Calculated results with some random noise added

approximate HSE06 run on monoclinic HfO2, Al atom occupying a Hf site next to a Cu_i interstitial (remark: the host may rearrange around Al_Hf(+1)) finished: binding energy when E_F lies at the host's own trapped hole's level = 0.68 eV
approximate HSE06 run on HfZrO4 (space group Pc), F on O's site next to Y on Hf's site, an ordered alloy finished: pair binding energy (F_O(-1) + Y_Hf(-1) → F_O–Y_Hf(-2)) = -0.07 eV
approximate HSE06 run on α-quartz SiO2, C_Si-S_O pair (remark: C_Si–S_O can rearrange into a lower defect) finished: defect-pair binding energy for C_Si(0) + S_O(0) → C_Si–S_O(0) = 0.82 eV
approximate HSE06 run on monoclinic ZrO2 (space group P21/c), single Ga atom replacing Zr adjacent to substitutional Nb on the Zr site finished: binding energy (positive if they attract) (Ga_Zr(0) + Nb_Zr(+1) → Ga_Zr–Nb_Zr(+1)) = 0.1 eV
approximate HSE06 run on corundum (Al2O3), nearest-neighbor pair of a missing O atom and N at an O site finished: binding energy in the neutral charge state = 2.02 eV
approximate HSE06 run on InGaZnO4 (space group P2/m), nearest-neighbour pair of the V_O defect and Li at a site normally held by Zn, an ordered alloy finished: binding energy of the complex formed via Li_Zn(-1) + v_O(+2) → Li_Zn–v_O(+1) = 0.59 eV
approximate HSE06 run on 4H-SiC, Al on Si's site next to Be on Si's site finished: equilibrium binding energy at the valence band's top = 0.02 eV
approximate HSE06 run on diamond cubic Si (space group Fd-3m), P on Si's site next to Sb on Si's site finished: binding energy, neutral complex from neutral partners = 0.52 eV